Machine-learning estimates for known or invented materials:

[an ML model of the study of adsorption in HSE06 (starting from r2SCAN's structures)] tetragonal La6Cu5 intermetallic [#139], (110) surface: HSE06 adsorption energy of O = -2.8 eV
[ML-r2SCAN+rVV10] rhombohedral ordered RuSe0.25S1.75 [#148]: isotope-pure κ_ph at room temperature, averaged over directions (BTE, r2SCAN) = 19 W m-1 K-1
[ML-r2SCAN+rVV10 with HSE06 band edges] MnPt(110) (P4/mmm) contact to Rb2Se(110) (Fm-3m) (remark: this method failed a lab check): Φ_Bn = 0.4 eV
[ML-r2SCAN with HSE06's shift] amorphous Te40S24As19P17 (remark: a learned potential made the glass; this method failed a lab check): estimated Tauc optical gap = 0.9 eV
[ML-r2SCAN+rVV10] CsNb3O2N4 [C2/c]: estimated band gap = 1.9 eV
[ML-r2SCAN] tetragonal barium holmium oxide (Ba3Ho2O6) [#139]: average electron effective mass = 0.9 m0
[ML-r2SCAN+rVV10 with HSE06 band edges] Ag2GeO3(001) (P212121)/ZnAl2S4(110) (Fd-3m) interface: valence band discontinuity ΔE_v (positive if higher in the film) = 0.4 eV
[ML-r2SCAN+rVV10] triclinic hafnium molybdenum oxide (Hf2MoO6) [#2], (-111) surface: ionization energy = 5.3 eV
[ML-r2SCAN] rhombohedral vanadium chromium oxide (V2Cr2O11) [#166]: high-frequency dielectric constant ε_∞ (r2SCAN) = 6.5
[ML-r2SCAN] monoclinic Bi1 Cr1 Mn2 Se8 Sn2 [#8] (remark: without LO-TO splitting): highest phonon wavenumber at q = 0 (without LO–TO splitting) = 234 cm-1
[ML-r2SCAN] orthorhombic Ca2Cu9Au intermetallic [#65]: r2SCAN plasma frequency = 5.7 eV
[ML-r2SCAN with HSE06 band edges] InAlP2 [I-42d], interstitial P (remark: further charges may be stable): transition level ε(+/0) measured from the VBM = 1.1 eV
[ML-RPBE] tetragonal RhGaPt2 intermetallic [#123], (111) surface: ΔE_ads(CO) at the RPBE level = -1.7 eV
[ML-r2SCAN+rVV10] NaBr(100) (Fm-3m)/BP(111)A (F-43m) interface, coincidence cell 2 (remark: this method failed a lab check): W_sep = 0.4 J/m²
[ML-r2SCAN with HSE06's shift] amorphous SiO2-ZrO2-TiO2-Al2O3 (28.3 mol% ZrO2, 11.5 mol% TiO2 and 4.7 mol% Al2O3, balance SiO2) (remark: a learned potential made the glass; this method failed a lab check): estimated Tauc optical gap = 4.7 eV
[ML-r2SCAN] CaMg30AlO32 [P4/mmm]: shear modulus of elasticity = 120 GPa
[ML-HSE06+SOC] Si0.28125Ge0.71875/Ge on Si0.75Ge0.25(001) (remark: this method failed a lab check): conduction band discontinuity ΔE_c (positive if higher in the second layer) = 0.1 eV
[ML-r2SCAN+rVV10 with HSE06 band edges] Al(111) on ZrO2(210) (polar orthorhombic hafnia structure): Φ_Bn = 1.3 eV
[ML-r2SCAN] crystalline Cu3HfN4 deposited on a-ZrO2 (remark: a learned potential made the glass): rigid work of separation = 2.1 J/m²
[ML-r2SCAN+rVV10] orthorhombic Ge4 Li2 S9 [#44], temperature: 300: isotope-pure κ_ph at room temperature, averaged over directions (BTE, r2SCAN) = 5 W m-1 K-1
[ML-r2SCAN] CaRhZn11 [C2/m]: B_0 = 92 GPa
[ML-r2SCAN] double perovskite Ba2GdSbO6: ε_s = 24
[ML-r2SCAN] rhombohedral radium bismuth vanadium oxide (Ra2BiVO6) [#148], (10-11) surface: ionization energy = 3.7 eV
[an ML model of the study of a defect (r2SCAN, against HSE06's band edges)] cubic bismuth gallium oxide (Bi3Ga5O12) [#230], H interstitial (H_i) (remark: further charges may be stable): defect formation enthalpy at mid-gap E_F under the growth conditions most favourable to the defect = 1.1 eV
[ML-r2SCAN with HSE06 band edges] cubic ordered In0.125Al0.875As [#216], As antisite on the Al site (As_Al), in the growth that favours it most (remark: further charges may be stable): midgap formation energy = 1.5 eV
[ML-r2SCAN+rVV10 with HSE06 band edges] orthorhombic barium gold tin sulfide (BaAu2SnS4) [#20], F-for-S substitution (F_S), in the growth that favours it most (remark: further charges may be stable): midgap formation energy = 1.9 eV
[ML-r2SCAN+D3] amorphous Te79Ga11Ge10 (remark: a learned potential made the glass): energy of formation (E_form) = 0.0 eV/atom
[ML-r2SCAN] rhombohedral Ti2YTc2 intermetallic [#166]: formation energy = -0.2 eV/atom
[ML-r2SCAN+rVV10 with HSE06 band edges] Pm-3m RbHgF3(110) on Aea2 Si2CN4(100): valence band discontinuity ΔE_v (positive if higher in the film) = -0.2 eV
[ML-r2SCAN with HSE06 band edges] Al32O47 [P2], interstitial Al (remark: further charges may be stable): transition level ε(+/0) measured from the VBM = 5.4 eV
[ML-r2SCAN+rVV10] NiPt2Te3 [P63/mmc], (10-11) surface: surface energy per unit area = 0.6 J/m²
[ML-r2SCAN+U and HSE06] BiGeO4 [Pnc2]: high-frequency relative permittivity = 5.5